# Predictions of a model fitted to DFT for real and hypothetical materials

When the In0.3125Ga0.6875As0.375Sb0.625/Al0.8125Ga0.1875Sb interface grown on GaSb(001) is calculated with ML-HSE06 with spin–orbit coupling (remark: this method failed a lab check), the VBO (In0.3125Ga0.6875As0.375Sb0.625 − Al0.8125Ga0.1875Sb) is 0.21 eV.
When the AlAs0.625Sb0.375/GaAs interface grown on GaAs(110) is calculated with ML-HSE06 with spin–orbit coupling (remark: this method failed a lab check), the VBO (AlAs0.625Sb0.375 − GaAs) is 0.16 eV.
We ran ML-HSE06 with spin–orbit coupling on the AlP/In0.25Al0.6875Ga0.0625P interface grown on Si0.25Ge0.75(001) (remark: this method failed a lab check) and found that its VBO (AlP − In0.25Al0.6875Ga0.0625P) is -0.11 eV.
We ran ML-HSE06 with spin–orbit coupling on the In0.1875Al0.8125As/In0.3125Ga0.6875P interface grown on Ge(001) (remark: this method failed a lab check) and found that its VBO (In0.1875Al0.8125As − In0.3125Ga0.6875P) is 0.01 eV.
When the Si0.625Ge0.375/Si0.0625Ge0.9375 interface grown on GaAs(001) is calculated with ML-HSE06 with spin–orbit coupling (remark: this method failed a lab check), the VBO (Si0.625Ge0.375 − Si0.0625Ge0.9375) is -0.36 eV.
When In0.1875Al0.125Ga0.6875N/Al0.3125Ga0.6875N on Al0.375Ga0.625N(0001) is calculated with ML-HSE06 with spin–orbit coupling (remark: this method failed a lab check), the VBO (In0.1875Al0.125Ga0.6875N − Al0.3125Ga0.6875N) is 0.40 eV.
We ran ML-HSE06 with spin–orbit coupling on Ge0.9375Sn0.0625/Hg0.125Mg0.875S on ZnSe0.5Te0.5(001) (remark: this method failed a lab check) and found that its VBO (Ge0.9375Sn0.0625 − Hg0.125Mg0.875S) is 2.38 eV.
We ran ML-HSE06 with spin–orbit coupling on the In0.875Ga0.125As0.75Sb0.25/Zn0.75Mg0.25S0.1875Se0.8125 interface grown on InSb(001) (remark: this method failed a lab check) and found that its VBO (In0.875Ga0.125As0.75Sb0.25 − Zn0.75Mg0.25S0.1875Se0.8125) is 0.84 eV.
When the Cd0.0625Mg0.9375Se0.6875Te0.3125/In0.1875Al0.8125As0.375Sb0.625 interface grown on GaSb(110) is calculated with ML-HSE06 with spin–orbit coupling (remark: this method failed a lab check), the VBO (Cd0.0625Mg0.9375Se0.6875Te0.3125 − In0.1875Al0.8125As0.375Sb0.625) is -1.52 eV.
We ran ML-HSE06 with spin–orbit coupling on In0.3125Ga0.6875As/AlAs0.8125P0.1875 on GaSb(001) (remark: this method failed a lab check) and found that its VBO (In0.3125Ga0.6875As − AlAs0.8125P0.1875) is 0.44 eV.
When the In0.3125Ga0.6875As0.125Sb0.875/MgS0.5625Te0.4375 interface grown on InSb(001) is calculated with ML-HSE06 with spin–orbit coupling (remark: this method failed a lab check), the VBO (In0.3125Ga0.6875As0.125Sb0.875 − MgS0.5625Te0.4375) is 1.40 eV.
We ran ML-HSE06 with spin–orbit coupling on InP/In0.25Al0.3125Ga0.4375As on InP(110) (remark: this method failed a lab check) and found that its VBO (InP − In0.25Al0.3125Ga0.4375As) is -0.37 eV.